Properties predicted by machine learning for known or invented materials

crystal, method, remark, result
InGaAs (25% In)/SiGe (9.375% Ge) interface on a (110) Si substrate, ML-HSE06 + spin-orbit coupling, this method failed a lab check, conduction band offset ΔE_c (positive if lower in In0.25Ga0.75As) -0.05 eV
AlGaAs (87.5% Al)/AlGaAs (25% Al) interface on a (001) Si0.5Ge0.5 substrate, ML-HSE06 + spin-orbit coupling, this method failed a lab check, conduction band offset ΔE_c (positive if lower in Al0.875Ga0.125As) 0.14 eV
InAlN (12.5% In)/In0.0625Al0.3125Ga0.625N interface on a (10−10) GaN substrate, ML-HSE06 + spin-orbit coupling, this method failed a lab check, conduction band offset ΔE_c (positive if lower in In0.125Al0.875N) -0.38 eV
AlAsP (37.5% P)/GeSn (6.25% Sn) interface on a (001) Si0.375Ge0.625 substrate, ML-HSE06 + spin-orbit coupling, this method failed a lab check, conduction band offset ΔE_c (positive if lower in AlAs0.625P0.375) 0.22 eV
InGaP (31.25% In)/In0.125Al0.6875Ga0.1875As0.3125P0.6875 interface on a (110) GaAs substrate, ML-HSE06 + spin-orbit coupling, this method failed a lab check, conduction band offset ΔE_c (positive if lower in In0.3125Ga0.6875P) -0.09 eV
InAlP (18.75% In)/AlGaP (50% Al) interface on a (001) GaAs substrate, ML-HSE06 + spin-orbit coupling, this method failed a lab check, conduction band offset ΔE_c (positive if lower in In0.1875Al0.8125P) 0.04 eV
ZnSTe (81.25% Te)/Al0.9375Ga0.0625As0.6875Sb0.3125 interface on a (001) InAs substrate, ML-HSE06 + spin-orbit coupling, this method failed a lab check, conduction band offset ΔE_c (positive if lower in ZnS0.1875Te0.8125) -0.20 eV
InGaN (37.5% In)/GaN interface on a (0001) GaN substrate, ML-HSE06 + spin-orbit coupling, this method failed a lab check, conduction band offset ΔE_c (positive if lower in In0.375Ga0.625N) 0.95 eV
Al0.9375Ga0.0625As0.6875P0.3125/Cd0.4375Mg0.5625S0.375Se0.625 interface on a (001) GaP substrate, ML-HSE06 + spin-orbit coupling, this method failed a lab check, conduction band offset ΔE_c (positive if lower in Al0.9375Ga0.0625As0.6875P0.3125) -0.16 eV
In0.125Ga0.875As0.625Sb0.375/InAsP (18.75% P) interface on a (001) InP substrate, ML-HSE06 + spin-orbit coupling, this method failed a lab check, conduction band offset ΔE_c (positive if lower in In0.125Ga0.875As0.625Sb0.375) -0.38 eV
Cd0.125Mg0.875Se0.875Te0.125/MgSTe (37.5% Te) interface on a (001) Cd0.375Mg0.625S0.125Se0.6875Te0.1875 substrate, ML-HSE06 + spin-orbit coupling, this method failed a lab check, conduction band offset ΔE_c (positive if lower in Cd0.125Mg0.875Se0.875Te0.125) 0.40 eV
GaSb/In0.75Al0.25As0.75Sb0.25 interface on a (110) GaSb substrate, ML-HSE06 + spin-orbit coupling, this method failed a lab check, conduction band offset ΔE_c (positive if lower in GaSb) -0.58 eV